Surrogate-model predictions

estimated r2SCAN meta-GGA predicts that vanadium hopping between interstitial positions in α-quartz germanium dioxide (q = 0) has a migration barrier of 0.88 eV.
surrogate r2SCAN meta-GGA predicts that N migration by the vacancy mechanism in Mo (Im-3m) (bcc, on Mo's site, paired with a vacancy of Mo) has a migration barrier of 1.48 eV.
ML-predicted r2SCAN meta-GGA gives Fe migration by the vacancy mechanism in ZrO2 (P21/c) (monoclinic, on Zr's site, paired with a vacancy of Zr, charge 0) a migration barrier of 2.89 eV.
ML-HSE06 hybrid DFT predicts that hafnium hopping between interstitial positions in gallium arsenide (GaAs) (q = +2) has a migration barrier of 1.76 eV.
ML-predicted r2SCAN meta-GGA gives molybdenum hopping between interstitial positions in garnet YAG (q = 0) a migration barrier of 0.97 eV.
ML-r2SCAN meta-GGA gives chromium hopping between interstitial positions in zinc-blende boron nitride (q = +1) a migration barrier of 2 eV.
estimated r2SCAN meta-GGA gives titanium-vacancy-assisted migration of titanium-site bromine in hcp titanium a migration barrier of 0.99 eV.
ML-estimated r2SCAN meta-GGA predicts that aluminum-vacancy-assisted migration of aluminum-site copper in corundum alumina (q = -5) has a migration barrier of 2.23 eV.
ML-predicted HSE06 hybrid DFT predicts that silicon-vacancy-assisted migration of silicon-site nitrogen in 4H-silicon carbide (q = -3) has a migration barrier of 5.39 eV.
ML-predicted r2SCAN meta-GGA predicts that chromium hopping between interstitial positions in orthorhombic yttrium fluoride (q = +2) has a migration barrier of 1.6 eV.
ML-estimated HSE06 hybrid DFT predicts that vanadium migration by the interstitial mechanism in HfSiO4 (I41/amd) (zircon-type, charge +1) has a migration barrier of 0.89 eV.
ML-estimated r2SCAN meta-GGA gives niobium hopping between interstitial positions in germanium (Ge) (q = 0) a migration barrier of 1.54 eV.
estimated r2SCAN meta-GGA gives niobium hopping between interstitial positions in ordered crystalline IGZO (q = +5) a migration barrier of 1.64 eV.
estimated r2SCAN meta-GGA gives N migration by the vacancy mechanism in HfO2 (Pca21) (polar orthorhombic, on O's site, paired with a vacancy of O, charge -1) a migration barrier of 2.77 eV.
estimated r2SCAN meta-GGA predicts that nitrogen hopping between interstitial positions in β-gallium oxide (q = +5) has a migration barrier of 1.56 eV.
surrogate HSE06 hybrid DFT predicts that Sb migration by the interstitial mechanism in WS2 (P63/mmc) (bulk 2H, charge +1) has a migration barrier of 1.06 eV.
ML-predicted HSE06 hybrid DFT gives aluminum hopping between interstitial positions in α-quartz silica (q = 0) a migration barrier of 1.17 eV.
surrogate r2SCAN meta-GGA predicts that cobalt hopping between interstitial positions in gallium antimonide (GaSb) (q = +1) has a migration barrier of 0.38 eV.
ML-predicted r2SCAN meta-GGA gives Ag migration by the vacancy mechanism in TaC (Fm-3m) (rock-salt, on C's site, paired with a vacancy of C) a migration barrier of 4.2 eV.
ML-predicted r2SCAN meta-GGA predicts that nitrogen hopping between interstitial positions in wurtzite beryllium oxide (q = +3) has a migration barrier of 2.36 eV.
ML-predicted HSE06 hybrid DFT predicts that Mo migration by the interstitial mechanism in CdTe (F-43m) (zinc-blende, charge 0) has a migration barrier of 0.93 eV.
ML-predicted HSE06 hybrid DFT predicts that vanadium migration by the interstitial mechanism in MoS2 (P63/mmc) (bulk 2H, charge +2) has a migration barrier of 1.38 eV.
ML-HSE06 hybrid DFT predicts that molybdenum hopping between interstitial positions in diamond-cubic carbon (q = +1) has a migration barrier of 2.76 eV.
ML-r2SCAN meta-GGA gives gold hopping between interstitial positions in cuprite cuprous oxide (q = +1) a migration barrier of 0.55 eV.